Surrogate-model predictions

Task: estimate the ML-r2SCAN+rVV10 result for P42/mnm RuO2(100) on Pm-3m SmRh(100).
Answer: work of separation 4.54 J/m²

Task: estimate the ML-r2SCAN+rVV10 result for a body-centered cubic W (110)/cubic Mo3Ge (110) stack.
Answer: work of separation 5.28 J/m²

Task: estimate the ML-r2SCAN+rVV10 result for a Fe2P-type Pd2Si (0001)/trigonal Ni2In3 (0001) stack.
Answer: work of separation 2.53 J/m²

Q: What does ML-r2SCAN+rVV10 give for Pm-3n Nb3Ge(110) on I222 Ag2BaSnS4(001) (remark: this method failed a lab check: work of separation)?
A: The work of separation is 2.8 J/m².

Q: What does ML-r2SCAN+rVV10 give for Pm-3m Pd3Sn(110) on R-3m NaErS2(10-14) (remark: this method failed a lab check: work of separation)?
A: The work of separation is 1.39 J/m².

Q: What does ML-r2SCAN+rVV10 give for P6/mmm YGa2(10-11) on I41/amd ThCl4(101) (remark: this method failed a lab check: work of separation)?
A: The work of separation is 0.56 J/m².

Task: estimate the ML-r2SCAN+rVV10 result for a cubic CaO (100)/MoSi2-type OsAl2 (001) stack.
Answer: work of separation 0.97 J/m²

Q: What does ML-r2SCAN+rVV10 give for a hexagonal Zr3Al3C5 (0001)/orthorhombic Pd3S (001) stack?
A: The work of separation is 3.33 J/m².

Task: estimate the ML-r2SCAN+rVV10 result for a rhombohedral AlF3 (0001)/rhombohedral RbLuSe2 (10-14) stack.
Answer: work of separation 0.49 J/m²

Q: What does ML-r2SCAN+rVV10 give for a face-centered cubic Pt (110)/cubic V3Si (100) stack?
A: The work of separation is 5.96 J/m².

Task: estimate the ML-r2SCAN+rVV10 result for a cubic Fe (100)/orthorhombic NiSi (011) stack.
Answer: work of separation 3.63 J/m²

Task: estimate the ML-r2SCAN+rVV10 result for a cubic Cu3VS4 (110)/pyrochlore-type La2Zr2O7 (110) stack.
Answer: work of separation 0.79 J/m²

Q: What does ML-r2SCAN+rVV10 give for a cubic MgAl2O4 (111)/orthorhombic RuP2 (010) stack?
A: The work of separation is 1.54 J/m².

Q: What does ML-r2SCAN+rVV10 give for a tetragonal Ti5Se4 (110)/cubic ScSe (100) stack?
A: The work of separation is 0.63 J/m².

Task: estimate the ML-r2SCAN+rVV10 result for I4/m Ti5Te4(100) on P6/mmm BaAg5(0001).
Answer: work of separation 0.72 J/m²

Task: estimate the ML-r2SCAN+rVV10 result for a cubic pyrochlore Ca2Ta2O7 (100)/tetragonal SrMoO4 (001) stack.
Answer: work of separation 1.2 J/m²

Q: What does ML-r2SCAN+rVV10 give for a hexagonal Pt2Si3 (0001)/hexagonal Ta3AlC2 (0001) stack?
A: The work of separation is 4.12 J/m².

Task: estimate the ML-r2SCAN+rVV10 result for a cubic NiMnSb (111)/cubic Nb3Ge (100) stack.
Answer: work of separation 3.45 J/m²

Q: What does ML-r2SCAN+rVV10 give for Mo (110) deposited on CuAl2-structured Ta2Si (112) (remark: this method has passed no lab check, and failed one on pairs that react)?
A: The work of separation is 4.6 J/m².

Task: estimate the ML-r2SCAN+rVV10 result for a tetragonal NbRu (101)/rock-salt NbN (100) stack.
Answer: work of separation 3.75 J/m²

Q: What does ML-r2SCAN+rVV10 give for P4/mmm Ba2Nb5O9(001) on I4/mcm SrS2(001) (remark: this method failed a lab check: work of separation)?
A: The work of separation is 2.01 J/m².

Q: What does ML-r2SCAN+rVV10 give for a hexagonal ZrB2 (0001)/hexagonal YGa2 (0001) stack?
A: The work of separation is 4.2 J/m².

Q: What does ML-r2SCAN+rVV10 give for a hexagonal SrAs (10-10)/tetragonal CuGaTe2 (110) stack?
A: The work of separation is 0.97 J/m².

Task: estimate the ML-r2SCAN+rVV10 result for a hexagonal SrPd5 (10-10)/matlockite-type PbBrF (001) stack (remark: this method failed a lab check: work of separation).
Answer: work of separation 0.8 J/m²